Output of a DFT surrogate (not calculations):

With ML-PBE0, we obtain for orthorhombic Ba8 Ca1 O32 Sr23 (Pmmm, orthorhombic) an estimated band gap of 4.90 eV.

With ML-r2SCAN with HSE06 band edges, we obtain for O_P in orthorhombic In1 P3 Si1 (Pnma, orthorhombic) (remark: further charges may be stable) a (0/+) defect level above the top of the valence band of 0.44 eV.

Calculations on amorphous 54SnO2–32ZrO2–14ZnO (mol%) with ML-r2SCAN+rVV10 (remark: a learned potential made the glass) yield a Young's modulus of 127 GPa.

Calculations on orthorhombic H6 Li3 Re1 (Cmc2_1, orthorhombic) with ML-r2SCAN yield an average electron effective mass of 1.26 m0.

With ML-r2SCAN, we obtain for Mg3Be2Ru20S5 (P-1) a bulk modulus of 184 GPa.

Calculations on monoclinic F8 Te1 Ti1 (P2_1/m, monoclinic) with ML-r2SCAN+rVV10 yield a hole effective mass mp* of 5.2 m0.

With ML-r2SCAN, we obtain for Co and Zr on each other's sites in Zr5CoBi3 (P63/mcm) (charge: 0) an energy required to interchange two atoms on nearby lattice sites of 2.25 eV.

With ML-HSE06, we obtain for Te vacancy in GaBTe2 (P-6m2) (remark: further charges may be stable) a (-/0) defect level above the top of the valence band of 0.59 eV.

Calculations on monoclinic Li2 Te4 Tl2 U1 (P2_1/c, monoclinic) with ML-HSE06 yield an estimated band gap of 1.55 eV.

Calculations on triclinic La2 Ni2 O19 Si2 Zr8 (P-1, triclinic) with ML-r2SCAN+U yield a shear modulus G of 71 GPa.

With ML-r2SCAN, we obtain for the (110) surface of Li20Mg3Ag2Bi10 (P2221) a surface energy γ of 0.47 J/m2.

Calculations on Gd3GeO5N (Cmc21) with ML-HSE06 yield an estimated band gap of 4.18 eV.